Machine-learning estimates, not calculations

1. beta-Si3N4 [P63/m], Be atom occupying a Si site next to P replacing a N atom: ML-HSE06 Fermi-level-dependent binding energy at mid-gap 0.4 eV
2. beta-Ga2O3 [C2/m], Cl_O-Ni_Ga pair: ML-estimated HSE06 reaction energy gain for Cl_O(+1) + Ni_Ga(0) → Cl_O–Ni_Ga(+1) 0.36 eV
3. quartz-type GeO2, Cr_i-Na_i complex: surrogate HSE06 stabilization energy of the pair in Cr_i(0) + Na_i(+1) → Cr_i–Na_i(+1) 0.74 eV
4. crystalline InGaZnO4, with Ga and Zn ordered in rows, Sn substituting for In and Nb on the Zn sublattice side by side: estimated HSE06 binding energy of the complex formed via Nb_Zn(+3) + Sn_In(+1) → Nb_Zn–Sn_In(+4) -0.81 eV
5. α-Al2O3, vacancy on the O site beside substitutional Al on the O sublattice: ML-HSE06 E_B (neutral) 1.59 eV
6. wurtzite AlN, manganese on the aluminum site next to oxygen substituting for nitrogen: ML-predicted HSE06 complex binding energy, Mn_Al(0) + O_N(+1) → Mn_Al–O_N(+1) 0.35 eV
7. bixbyite Y2O3, Mg at an Y site paired with substitutional Sb on the Y sublattice: estimated HSE06 neutral binding energy 2.24 eV
8. hafnon, HfSiO4, Cd replacing a Hf atom next to substitutional Ti on the Si sublattice: estimated HSE06 binding energy (positive if they attract) (Cd_Hf(0) + Ti_Si(0) → Cd_Hf–Ti_Si(0)) 0.45 eV
9. C [Fd-3m], Sc on C's site next to interstitial vanadium (V, which isn't a vacancy): estimated HSE06 binding energy of the complex (Sc_C′ + vanadium_i^•• -> (Sc_C-vanadium_i)^•, positive if bound) 3.69 eV
10. HfZrO4 [Pc], S substituting for O paired with Sr on the Hf site, an ordered alloy: ML-estimated HSE06 binding energy (positive if they attract) (Fermi level at the conduction band's bottom) 0.19 eV
11. cubic In2O3, nearest-neighbor pair of a vacant In site and P at an O site: ML-estimated HSE06 energy released by the reaction P_O(0) + v_In(0) → P_O–v_In(0) 5.34 eV
12. rutile (TiO2), F_O-P_Ti complex: surrogate HSE06 energy gain upon F_O(+1) + P_Ti(+1) → F_O–P_Ti(+2) 0.12 eV
13. rock-salt MgO, interstitial H beside substitutional Sb on the Mg sublattice: ML-predicted HSE06 binding energy of the neutral pair 2.8 eV
14. wurtzite GaN, As on Ga's site next to Ge on Ga's site: ML-HSE06 binding energy (positive if they attract) (Fermi level at the conduction band's bottom) 0.14 eV
15. zircon, ZrSiO4, Ba on Si's site next to Se on O's site: ML-HSE06 binding energy of the complex formed via Ba_Si(-1) + Se_O(0) → Ba_Si–Se_O(-1) 1.15 eV
16. quartz (SiO2) [P3221], Sn in place of one Si atom next to Sn replacing a Si atom: estimated HSE06 energy lowering upon pairing, Sn_Si(-1) + Sn_Si(0) → Sn_Si–Sn_Si(-1) 0.13 eV
17. α-SnO [P4/nmm], Nb at a Sn site beside In in place of one Sn atom: estimated HSE06 binding energy (positive if they attract) (Fermi level at the conduction band's bottom) 0.27 eV
18. rutile SnO2, Ca_Sn-Co_i complex: estimated HSE06 charge-neutral pair binding energy 5.26 eV
19. α-BeO, complex of C occupying one O site and interstitial H at nearest-neighbour separation: ML-estimated HSE06 binding energy (Fermi level at the valence band's top) -1.91 eV
20. diamond cubic Si [Fd-3m], interstitial Cr next to interstitial F: surrogate HSE06 binding energy at E_F = the valence band's top -0.07 eV
21. bulk 2H-WS2, B_W substitution paired with F at a S site: ML-estimated HSE06 binding energy (positive if they attract) (B_W(-2) + F_S(0) → B_W–F_S(-2)) 1.81 eV
22. monoclinic ZrO2 [P21/c], nearest-neighbor pair of an O vacancy and a Se atom occupying an O site: ML-predicted HSE06 binding energy (positive if they attract) (Se_O(+4) + v_O(+2) → Se_O–v_O(+6)) -0.64 eV
23. 2H-molybdenum(IV) sulfide [P63/mmc], Be in an interstitial position adjacent to vanadium in an interstitial position: ML-estimated HSE06 binding energy (positive if they attract) (Be_i(+1) + vanadium_i(+1) → Be_i–vanadium_i(+2)) 0.3 eV
24. 4H-SiC, In_Si-Sb_Si complex: surrogate HSE06 association energy for In_Si(0) + Sb_Si(+1) → In_Si–Sb_Si(+1) -0.01 eV